These calculated values have been blurred a little, so none is exact

## monoclinic HfO2, Ta on Hf's site next to interstitial N
approximate HSE06 results
remark: Ta_Hf–N_i can rearrange into a lower defect; N_i can rearrange into a lower defect
binding energy for Ta_Hf(+1) + N_i(-1) → Ta_Hf–N_i(0): 0.35 eV